* Zr6CZn (P-31c): ML-r²SCAN lightness (L*) 78.8
* MgRh4Zn2Ga (P4/mmm): ML-r²SCAN lightness (L*) 75.5
* Ta6PtCr (Pm-3): ML-r²SCAN lightness (L*) 84.2
* Sc5Ti4Ge6 (I-43m): ML-r²SCAN lightness (L*) 75.1